Machine-learning estimates, not calculations

δ-NbN(100)/orthorhombic Na2PtO2(011); estimated r2SCAN+rVV10 (remark: this method failed a lab check: work of separation); work of separation 0.8 J/m²
cubic V3Sn(111)/cubic strontium oxide (100); estimated r2SCAN+rVV10 (remark: this method failed a lab check: work of separation); work of separation 1.68 J/m²
L10 platinum manganese (110)/cubic YMg(111); estimated r2SCAN+rVV10; work of separation 2.99 J/m²
iridium(111) in contact with Hf-terminated hafnium diboride (0001); estimated r2SCAN+rVV10 (remark: this method has passed no lab check, and failed one on pairs that react); work of separation 6.21 J/m²
rhombohedral Ba3As2O8(0001)/trigonal hafnium diselenide (0001); estimated r2SCAN+rVV10; work of separation 0.27 J/m²
fcc nickel(111)/tetragonal AlInAs2(100) [zincblende (110)]; estimated r2SCAN+rVV10 (remark: this method failed a lab check: work of separation); work of separation 2.31 J/m²
cubic Cu3Au(111)/tetragonal Ta3B2(111); estimated r2SCAN+rVV10; work of separation 3.8 J/m²
Pm-3m Sc3InN(111) on Pmmn Cu3Sn(021); estimated r2SCAN+rVV10; work of separation 2.67 J/m²
P42/mnm TaO2(100) on Cmcm YSi(001); estimated r2SCAN+rVV10; work of separation 1.54 J/m²
P63/mmc Hf(10-11) on P-3m1 SiTe2(10-10); estimated r2SCAN+rVV10; work of separation 2.81 J/m²
orthorhombic AlO2H(100)/orthorhombic ruthenium diarsenide (010); estimated r2SCAN+rVV10; work of separation 0.27 J/m²
tetragonal MnPd(110)/orthorhombic barium metasilicate (001); estimated r2SCAN+rVV10 (remark: this method failed a lab check: work of separation); work of separation 0.85 J/m²
trigonal Ni2In3(0001)/palmierite-type barium orthovanadate (0001); estimated r2SCAN+rVV10 (remark: this method failed a lab check: work of separation); work of separation 0.37 J/m²
Cu3Au(111) in contact with yttrium fluoride (001); estimated r2SCAN+rVV10 (remark: this method failed a lab check: a work of adhesion's change between two substrates); work of separation 0.65 J/m²
tetragonal MnGa(001)/rock-salt potassium iodide (100); estimated r2SCAN+rVV10 (remark: this method failed a lab check: work of separation); work of separation 0.34 J/m²
cubic vanadium dihydride (111)/monoclinic cobalt monogermanide (001); estimated r2SCAN+rVV10; work of separation 2.93 J/m²